A fitted model's guesses for materials that may not exist (not calculations):

K₈Na₄Al₄Ga₂O₂₁ in Pc by ML-r²SCAN -> electronic part of the relative permittivity (ε_el) 2.47
YC3N3 in I4 by ML-r²SCAN -> formation energy from the elements -0.32 eV atom⁻¹
ScIn₂O₂ in R3̄m by ML-r²SCAN -> formation energy from the elements -2.10 eV atom⁻¹
a-SiO₂/a-HfO₂ (oxide layer: 75% Gd + 25% W) by ML-r²SCAN (remark: a learned potential made the glass; this method failed a lab check; the HfO2 is largely crystalline) -> ΔV_th -0.310 V
P63mc KSnAs(10-10) on P63/mmc InSe(0001) by ML-r²SCAN+rVV10 with HSE06 band edges -> VBO (KSnAs relative to InSe) 1.70 eV
amorphous Ti50C39Si11 oxide by ML-r²SCAN+rVV10 (remark: a learned potential made the glass) -> Young modulus 66 GPa
Tl₂RuCl₂F₄ in Pmc2₁ by ML-r²SCAN -> effective mass of a hole (m*_h) 8.7 m0
(0 0 1) NiTiMoO₆ surface in Cm, from the bulk band edges by ML-r²SCAN+U -> IP 7.43 eV
(1 0 3) CaIr₂Si₂ surface in I4/mmm by ML-PBEsol -> workfunction 4.17 eV
(1 0 0) CoNbO₄ surface in I4₁md, from the bulk band edges by ML-r²SCAN+rVV10 -> IP 7.41 eV
lanthanum in hexagonal close-packed cobalt at 600 K by ML-r²SCAN -> Gibbs free energy of grain boundary segregation -1.81 eV
amorphous Ti81Al13Zr6 oxynitride with 31% N by ML-r²SCAN+rVV10 (remark: a learned potential made the glass) -> Young modulus 157 GPa